At the ML-r2SCAN level, Hf3Pt2Ga3 [P63/mcm] shows a CIELAB lightness L* of 77.6.